Properties predicted by machine learning for materials that may not exist.

## melt-quenched amorphous Ga16As7Te37S40
ML-HSE06 results
remark: a learned potential made the glass
predicted gap without tail states: 1.5 eV

## melt-quenched amorphous Si0.72Y0.15Al0.13O1.645N0.143
ML-HSE06 results
remark: a learned potential made the glass
predicted band gap including tail states: 5.2 eV

## melt-quenched amorphous Ga7Ge20As28Se45
ML-HSE06 results
remark: a learned potential made the glass
predicted gap without tail states: 2.0 eV

## melt-quenched amorphous Si9Se74S17
ML-r2SCAN+D3 results
remark: a learned potential made the glass
predicted gap without tail states: 1.8 eV

## amorphous Rh5Si6Te60Se29
ML-HSE06 results
remark: a learned potential made the glass
predicted gap without tail states: 1.4 eV

## melt-quenched amorphous 39.1La2O3·34.8Ta2O5·13.9TiO2·12.2SiO2
ML-HSE06 results
remark: a learned potential made the glass
predicted band gap including tail states: 4.9 eV

## amorphous Sn68La32 oxide
ML-HSE06 results
remark: a learned potential made the glass
predicted band gap including tail states: 3.9 eV

## melt-quenched amorphous Ge36Si13Sb13Te38
ML-r2SCAN+D3 results
remark: a learned potential made the glass
predicted gap without tail states: 1.0 eV

## melt-quenched amorphous Ge45Se55
ML-r2SCAN+D3 results
remark: a learned potential made the glass
predicted gap without tail states: 1.6 eV

## melt-quenched amorphous As8Sb34Se58
ML-HSE06 results
remark: a learned potential made the glass
predicted gap without tail states: 1.8 eV

## melt-quenched amorphous La0.51Si0.32Mg0.08Ti0.09O1.15N0.343
ML-r2SCAN results
remark: a learned potential made the glass
predicted band gap including tail states: 2.9 eV

## amorphous Si58Y42 oxide
ML-r2SCAN results
remark: a learned potential made the glass
predicted band gap including tail states: 4.7 eV